Calculated results with some random noise added

| formula | symmetry | system | functional | remark | (2+/+) level relative to the valence band maximum [eV] |
|---|---|---|---|---|---|
| α-quartz SiO2 | P3221 | C on O's site next to Mg on Si's site | approximate HSE06 hybrid DFT | C_O–Mg_Si(+2) has rearranged away from the named sites; C_O–Mg_Si(+2) may not be converged; C_O–Mg_Si(+1) may not be converged | 3.38 |